Surrogate-model predictions (not calculations):

Within ML-r²SCAN+rVV10, the W(110)–single-layer SnS₂ interface is found to have a unrelaxed work of separation of 7.60 J/m².

Within ML-r²SCAN+rVV10, the NiSi₂(110)–single-layer GaSe interface is found to have a unrelaxed work of separation of 0.33 J/m².